Task: estimate the ML-r2SCAN shifted to the HSE06 gap result for KTl2LuCl6 (I4/m).
Answer: predicted energy difference ΔE (absorption onset minus band gap) 0.109 eV

Task: estimate the ML-r2SCAN result for PbGaF6 (Fm-3m).
Answer: reflectance at 550 nm 5.0 %

Task: estimate the ML-r2SCAN result for CaZn8FeAg5Ir2 (P4/mmm).
Answer: bandgap calculated with spin–orbit coupling (SOC) 0.00 eV

Task: estimate the ML-HSE06 result for La(SiO3)(OH) (P2_12_12_1).
Answer: predicted lowest direct bandgap 6.93 eV

Task: estimate the ML-r2SCAN+rVV10 result for K5AgO2Se (P4/mmm).
Answer: effective hole mass for density of states calculations 7.4 m_e

Task: estimate the ML-r2SCAN result for TaCoB3 (Cmcm).
Answer: cohesive energy Ec 6.81 eV per atom

Q: What does ML-r2SCAN+U shifted to the HSE06 gap give for RbKNaFeF6 (P1)?
A: The photon energy at which the direct absorption coefficient reaches 1 μm⁻¹ is 5.94 eV.

Task: estimate the ML-r2SCAN+rVV10 result for Sc8Si3Hg2GeTe5 (R3m).
Answer: elastic constant C33 97 GPa